Rough figures, taken from calculations and perturbed at random.

The approximate r2SCAN+rVV10 with HSE06 band edges functional places the VBO (Pr2O3 − Mg2Ge) for a trigonal Pr2O3(0001)/Mg2Ge(111) stack (remark: 4f levels left out) at about -3.5 eV.
The approximate r2SCAN+rVV10 with HSE06 band edges number for the VBO (AlInAs2 − SrSe) of an AlInAs2(100) [zincblende (110)]/SrSe(100) stack is 0.8 eV.
System: a KAuO2(011)/Ba4Ta2O9(10-12) stack; functional: approximate r2SCAN+rVV10 with HSE06 band edges; VBO (KAuO2 − Ba4Ta2O9): about 0.31 eV.
Here the VBO (In4Sn3O12 − CdAs2) for P-1 In4Sn3O12(001) on I4122 CdAs2(100) is given by approximate r2SCAN+rVV10 with HSE06 band edges as -3.19 eV.
For Pbca ZnSb(010) on P-3m1 SrMg2Sb2(0001), the VBO (ZnSb − SrMg2Sb2) expected from approximate r2SCAN+rVV10 with HSE06 band edges is about 0.2 eV.
With the approximate r2SCAN+rVV10 with HSE06 band edges functional, the VBO (XeF2 − InF3) for a XeF2(101)/InF3(01-12) stack works out to 2.46 eV.
For an orthorhombic perovskite BaTiO3(100)/InSe(0001) (P-6m2) stack, we find the approximate r2SCAN+rVV10 with HSE06 band edges VBO (BaTiO3 − InSe) to be -1.64 eV.
The approximate r2SCAN+rVV10 with HSE06 band edges functional places the VBO (KO − Ca3SiO) for Cmce KO(110) on Pnma Ca3SiO(001) at -1.9 eV.
Our approximate r2SCAN+rVV10 with HSE06 band edges estimate of the VBO (ZrCoBi − SiB3) for F-43m ZrCoBi(110) on Imma SiB3(010) is about 0.66 eV.
Within the approximate r2SCAN+rVV10 with HSE06 band edges approximation, the VBO (Ta3N5 − NaTmS2) for a Ta3N5(001)/NaTmS2(0001) stack (remark: 4f levels left out) takes the value 0.91 eV.
This section concerns a CuInO2(11-20)/Bi2MgO6(110) stack, whose VBO (CuInO2 − Bi2MgO6) in approximate r2SCAN+rVV10 with HSE06 band edges is 0.47 eV.
For a WS2(0001)/Cu2CdSiTe4(103) stack, the approximate r2SCAN+rVV10 with HSE06 band edges VBO (WS2 − Cu2CdSiTe4) is -0.33 eV.
Next is an As2Te3(001)/YF3(111) stack, where approximate r2SCAN+rVV10 with HSE06 band edges puts the VBO (As2Te3 − YF3) at 4.9 eV.
When P42/mnm MgF2(110) on Pnnm PtO2(110) is treated with approximate r2SCAN+rVV10 with HSE06 band edges, the VBO (MgF2 − PtO2) is -3.38 eV.
The short answer is that the approximate r2SCAN+rVV10 with HSE06 band edges VBO (SiO2 − YAlO3) for a SiO2(001) (P41212)/YAlO3(100) stack is -1.4 eV.
For a TlBr(100)/tetragonal PbTiO3(100) stack, we find the approximate r2SCAN+rVV10 with HSE06 band edges VBO (TlBr − PbTiO3) to be -0.05 eV.
With exchange and correlation described by approximate r2SCAN+rVV10 with HSE06 band edges, the VBO (Mg2SiO4 − BAs) for a Mg2SiO4(010)/BAs(110) stack is about -3.88 eV.
